Machine-learning estimates for known or invented materials (not simulated directly)

Ce(111) on Mg-ended KMgF3(001) (cubic perovskite structure)
functional: ML-r2SCAN+rVV10
remark: this method failed a lab check
work of interfacial separation per unit area: 0.68 J/m2

gold(001) on top of calcium carbonate (10−14) (calcite type)
functional: ML-r2SCAN+rVV10
remark: this method failed a lab check
work of interfacial separation per unit area: 0.56 J/m2

W(110) on ReB2(10−10) (rhenium diboride structure)
functional: ML-r2SCAN+rVV10
remark: this method failed a lab check
work of interfacial separation per unit area: 5.77 J/m2

scandium(0001) on top of Al2SiO5(001) (andalusite type)
functional: ML-r2SCAN+rVV10
remark: this method failed a lab check
work of interfacial separation per unit area: 2.08 J/m2